## V2N3 in P31
ML-r²SCAN results
formation energy: -0.95 eV per atom

## Te–Al–Hf–O glass (19.7 at.% Te, 11.3 at.% Al, 4.2 at.% Hf and 64.8 at.% O)
ML-r²SCAN+rVV10 results
remark: a learned potential made the glass
formation energy: -2.01 eV/atom

## LaTmSi in I4/mmm, (La_Tm + Tm_La) defect complex, charge: 0
ML-r²SCAN results
energy to exchange two nearby atoms: 0.59 eV

## hexagonal Co(0001) contact on CuNbO3(021)
ML-r²SCAN+rVV10 with HSE06 band edges results
remark: this method failed a lab check
electron barrier: 0.58 eV

## Pm-3m NdZn(100) on C2/m Zn2V2O7(110)
ML-r²SCAN+rVV10 with HSE06 band edges results
remark: this method failed a lab check; 4f levels left out
electron barrier: 0.19 eV

## GaAlI4 in Pna21, (0 1 0)-oriented surface
ML-r²SCAN results
ionization energy: 6.39 eV

## As2PtSi in P4/mbm, (2 1 1)-oriented surface
ML-RPBE results
adsorption energy of S by RPBE: -0.38 eV

## MoRuB8 in Pmma
ML-r²SCAN, quasi-harmonic to first order results
mean linear thermal expansion at 300 K by r2SCAN: 4.6 10⁻⁶/K

## AlGaN2(000-1) with a Ti2In5 overlayer
ML-r²SCAN results
interface energy: 0.75 J/m²

## GaN with an a-B0.6Si0.4O1.24N0.31 overlayer
ML-r²SCAN with hybrid band edges results
remark: a learned potential made the glass; this method failed a lab check
electron barrier: 4.18 eV

## Ti3Sc2PdP3 in P-3m1
ML-r²SCAN results
bulk modulus: 135 GPa

## Tc impurity in Ti at T = 450 K
ML-r²SCAN results
free energy of segregation to grain boundaries: -0.44 eV

## SbSeS glass (atomic ratio Sb:Se:S = 16:60:24)
ML-r²SCAN+rVV10 results
remark: a learned potential made the glass
density: 4.16 g/cm³

## RbLi4TlP2Se8 in P63
ML-r²SCAN+rVV10 results
electron effective mass: 0.82 electron masses

## amorphous Si42Al41As17 oxide
ML-r²SCAN+rVV10 results
remark: a learned potential made the glass
density: 2.81 g/cm³

## V2Te2PPd2Se4 in P2/m
ML-r²SCAN results
bulk modulus: 33.1 GPa

## Fm-3m TaN(100) on Fd-3m ZnCr2O4(111)
ML-r²SCAN+rVV10 with HSE06 band edges results
remark: this method failed a lab check
electron barrier: 1.78 eV

## SrRh2Be2 in Fddd, (1 1 1)-oriented surface
an ML model of the study of adsorption in HSE06+D4 (starting from r²SCAN's structures) results
adsorption energy of OH by HSE06+D4: -1.81 eV

## HfB12(110) contact on In2S3(001)
ML-r²SCAN+rVV10 with HSE06 band edges results
remark: this method failed a lab check
electron barrier: -0.04 eV

## K3ZrO3(NH2) in P-1
ML-HSE results
electronic permittivity: 2.65

## a-SiO2/a-HfO2 heterostructure with a ternary oxide interlayer of 75 cation% Tc and 25 cation% U
ML-r²SCAN results
remark: a learned potential made the glass; this method failed a lab check; the HfO2 is largely crystalline
threshold shift: -0.212 V

## SrCu4P3 in C222, (510) surface
ML-r²SCAN results
work function: 4.18 eV

## Pt2Si(112)/SiC(110) (F-43m)
ML-r²SCAN+rVV10 results
remark: this method failed a lab check
work of separation: 3.01 J/m²

## Pd4Pt2Bi in C2/m
ML-r²SCAN results
plasma frequency: 3.76 eV

## Sr(111) on YAlO3(100) (orthorhombic perovskite structure)
ML-r²SCAN+rVV10 results
remark: this method failed a lab check
work of separation: 1.09 J/m²

## PSeS glass (atomic ratio P:Se:S = 52:37:11)
ML-r²SCAN+rVV10 results
remark: a learned potential made the glass
density: 3.23 g/cm³

## junction between GaAs and InP0.6875As0.3125, coherently strained to (001)-oriented GaAs
ML-HSE06+SOC results
remark: this method failed a lab check
electron barrier from the first layer into the second: -0.28 eV

## Ba2CaZn2As2Br4 in I4/mmm, (1 0 5)-oriented surface
ML-r²SCAN results
surface energy: 0.35 J/m²

## CoGa(110) contact on Ba2PbO4(001)
ML-r²SCAN+rVV10 with HSE06 band edges results
remark: this method failed a lab check
electron barrier: 0.03 eV

## fcc zinc, dilute Sn dopant
ML-r²SCAN results
heat of solution from its element: 0.84 eV

## AgHoSe2 in R-3m
ML-r²SCAN and r²SCAN+rVV10 results
static dielectric constant: 18.5

## titanium (Ti) in P63/mmc, dilute Nb dopant
ML-r²SCAN results
heat of solution from its element: 0.39 eV